Output of a DFT surrogate for materials that may not exist (not first-principles results).

| compound | space group | case | functional | result |
|---|---|---|---|---|
| Ba$_{3}$MgHgSe$_{5}$ | I$\bar{4}$ | - | ML-r2SCAN+rVV10 | atomisation energy per atom 4.1 eV per atom |
| Ba$_{2}$LuAg$_{5}$S$_{6}$ | C2/m | at 300 kelvin | ML-DFT (r2SCAN) | frequency at 90% cumulative lattice thermal conductivity 126 cm^-1 |
| InNb$_{4}$S$_{8}$ | F$\bar{4}$3m | - | ML-DFT (r2SCAN) | average interband dielectric loss factor ε″ over the 800–2500 nm band 5 |
| Ce$_{2}$MnFe$_{3}$Si$_{4}$Ru$_{2}$ | R3m | - | ML-DFT (r2SCAN) | DFT+SOC formation energy -0.5 eV per atom |
| Sr$_{2}$AuMg | P2$_{1}$/m | - | ML-DFT (r2SCAN) | interband part of Im ε(ω) at a photon energy of 5 eV 2.8 |
| Sr$_{4}$In$_{16}$Ga$_{3}$Cu$_{6}$PdRu$_{2}$ | P3m1 | - | ML-DFT (r2SCAN) | interband part of Im ε(ω) at a photon energy of 3 eV 13 |
| Mg5Ir2Ga5 | C2/m | - | ML-DFT (r2SCAN) | interband part of Im ε(ω) at a photon energy of 1 eV 37 |
| VRuRh3Ir | Amm2 | - | ML-DFT (r2SCAN) | optical absorption per unit volume of a small spherical particle in water between 400 and 700 nm 5.8 μm²/μm³ |
| YIn3Te3Se3 | R3m | - | ML-hybrid DFT (HSE06) | predicted minimum direct band gap 1.1 eV |
| Fm$\bar{3}$m Pd(110)/F$\bar{4}$3m AlP(111)A stack, fit 2 | - | - | ML-r2SCAN+rVV10 | interface dipole 0.2 eV |
| Ba$_{6}$Mg$_{2}$In | Fmmm | - | ML-DFT (r2SCAN) | modulus of elasticity 21 GPa |
| Sr$_{3}$(BO$_{3}$)$_{2}$ | R$\bar{3}$c | at 300 kelvin | ML-DFT (r2SCAN) | lattice thermal diffusivity α$_{L}$ 0.6 mm²/s |
| W$_{14}$RhIr | Cmmm | - | ML-DFT (r2SCAN) | interband part of Im ε(ω) at a photon energy of 5 eV 19 |
| TiCu$_{2}$ | Cmcm | - | ML-DFT (r2SCAN) | interband part of Im ε(ω) at a photon energy of 5 eV 10 |
| La$_{3}$InGeTe$_{7}$ | P$\bar{1}$ | - | ML-r2SCAN+rVV10 | bulk modulus of elasticity 32 GPa |
| BaNa$_{2}$Li$_{2}$As$_{2}$ | R$\bar{3}$m | - | ML-r2SCAN+rVV10 and r2SCAN | polaron binding energy for electrons 26 meV |